Estimated by a model fitted to DFT

| Formula | Space group | System | Theory | Migration barrier [eV] |
|---|---|---|---|---|
| tetragonal zirconia | P42/nmc | migration of the bismuth interstitial, q = -1 | ML-HSE | 1.15 |
| zircon-type ZrSiO4 | I41/amd | migration of the indium interstitial, q = +1 | ML-r²SCAN | 0.19 |
| ZrN | Fm-3m | Pt migration by the vacancy mechanism, rock-salt, on N's site, paired with a vacancy of N | surrogate r²SCAN | 3.9 |
| 4H-silicon carbide | P63mc | migration of the oxygen interstitial, q = +2 | ML-estimated r²SCAN | 2.91 |
| garnet YAG | Ia-3d | migration of the cadmium interstitial, q = 0 | surrogate r²SCAN | 0.5 |
| fluorite-type cobalt disilicide | Fm-3m | arsenic–vacancy pair moving on the cobalt sublattice | ML-predicted r²SCAN | 2.84 |
| monoclinic hafnium oxide | P21/c | silicon–vacancy pair moving on the oxygen sublattice, q = -2 | ML-r²SCAN | 3.39 |
| GaN | P63mc | Se migration by the interstitial mechanism, wurtzite, charge 0 | estimated HSE | 1.36 |
| Sc2O3 | Ia-3 | I migration by the interstitial mechanism, bixbyite, charge -1 | ML-estimated r²SCAN | 1.71 |
| α-quartz germanium dioxide | P3121 | migration of the molybdenum interstitial, q = +3 | ML-predicted r²SCAN | 1.12 |
| rhombohedral yttrium oxyfluoride | R-3m | migration of the sulfur interstitial, q = -2 | ML-estimated HSE | 1.55 |
| zinc-blende gallium phosphide | F-43m | migration of the hafnium interstitial, q = +4 | ML-predicted HSE | 2.45 |
| diamond-cubic silicon | Fd-3m | migration of the manganese interstitial, q = +2 | surrogate HSE | 0.84 |
| wurtzite beryllium oxide | P63mc | migration of the copper interstitial, q = -1 | ML-r²SCAN | 0.69 |
| zinc-blende boron arsenide | F-43m | migration of the hafnium interstitial, q = +4 | surrogate r²SCAN | 2.72 |